ML estimates for materials that may not exist

| crystal | symmetry | case | method | remark | result |
|---|---|---|---|---|---|
| FeK6Se4 | P6_3mc | (10-10) facet, from the bulk band edges | ML-r2SCAN+rVV10 | - | VBM depth below vacuum 2.17 eV |
| Mg2OS | P3m1 | - | ML-r²SCAN | - | low-frequency dielectric constant 7.2 |
| CoGeTi4 | P4/mcc | - | ML-r²SCAN | - | modulus of rigidity 45.1 GPa |
| CRhV2 | P6_3/mmc | (10-11) facet | ML-r2SCAN+rVV10 | - | WF 4.36 eV |
| non-crystalline ZnO-Ga2O3-SnO2-SiO2 (22.2 mol% SnO2, 15.6 mol% SiO2 and 11.1 mol% Ga2O3, balance ZnO) | - | - | ML-r2SCAN+rVV10 | a learned potential made the glass | energy of formation -1.94 eV per atom |
| Sc5Si3(0001) on top of ZnSiAs2(110), lattice match 2 | - | - | ML-r2SCAN+rVV10 | this method failed a lab check | work of separation per unit area 2.11 J m-2 |
| GaSb8H7O18 | Pm | - | ML-r2SCAN+rVV10 | - | effective mass of electrons 1.05 m₀ |
| La3O6Y | Ia-3 | N_O | ML-HSE | further charges may be stable | (0/−1) level relative to the valence band maximum 2.22 eV |
| Be2Se20Si9 | I-42m | temperature: 300 | ML-r²SCAN | - | directionally averaged lattice thermal conductivity κl at room temperature for a monoisotopic composition (Peierls–Boltzmann equation, r2SCAN) 1.23 W m-1 K-1 |
| GdInO3(11-20)/Li2AgSb(110) heterointerface | - | - | ML-r2SCAN+rVV10 with HSE06 band edges | 4f levels left out | valence band offset of GdInO3 with respect to Li2AgSb -3.66 eV |
| non-crystalline Sb0.25P0.75 | - | - | ML-r2SCAN+rVV10 | a learned potential made the glass | elastic modulus 32.3 GPa |
| AlS3Y | Ama2 | (106) facet, from the bulk band edges | ML-HSE | - | VBM depth below vacuum 7.00 eV |
| amorphous Si62Co23B15 oxide | - | - | ML-r2SCAN with HSE06's shift | a learned potential made the glass; this method failed a lab check | predicted optical band gap (Tauc) 4.90 eV |
| amorphous Ge20S67Te13 | - | - | an ML model of a learned potential | - | density ρ 2.88 g/cm³ |
| interface between La3Se4 and GaN(0001) | - | - | ML-r2SCAN with HSE06 band edges | this method failed a lab check | n-type Schottky barrier height 0.06 eV |
| non-crystalline Si0.66La0.34OxNy (N/(N+O) = 0.56) | - | - | ML-r2SCAN+rVV10 | a learned potential made the glass | energy of formation -2.18 eV per atom |
| junction between HgCdTe (Hg content 62.5%) and GaSb, (110) orientation, at the in-plane lattice constant of CdTe | - | - | ML-HSE06+SOC | this method failed a lab check | valence band offset of Hg0.625Cd0.375Te with respect to GaSb -0.44 eV |
| NaTa0.75Sb0.25O3/SrHf0.25Sn0.75O3 on LaLuO3(001) | - | - | an ML model of a dielectric-dependent hybrid+SOC | this method failed a lab check | valence band offset of NaTa0.75Sb0.25O3 with respect to SrHf0.25Sn0.75O3 0.42 eV |
| Cr3V | Immm | - | ML-r²SCAN | - | formation energy from the elements 0.04 eV per atom |
| non-crystalline SiO2-Sc2O3 (32.5 mol% Sc2O3, balance SiO2) | - | - | ML-r²SCAN | a learned potential made the glass | ΔEf -3.26 eV per atom |
| Rb2CdSnCl6 | R-3 | - | ML-r2SCAN+rVV10 | without LO-TO splitting | highest phonon wavenumber at q = 0 (without LO–TO splitting) 266 cm⁻¹ |
| AuCs3Se2 | R-3c | T/K = 300 | ML-r2SCAN+rVV10 | - | lattice contribution to thermal conductivity in the isotopically pure limit 0.60 W m-1 K-1 |
| CuPd3Zr8 | P4/mmm | - | ML-r²SCAN | - | modulus of rigidity 49 GPa |
| strontium orthogermanate (Sr2GeO4) | I4/mmm | Ge–Sr exchange defect, charge: 0 | ML-r²SCAN | - | formation energy of a close antisite pair 6.67 eV |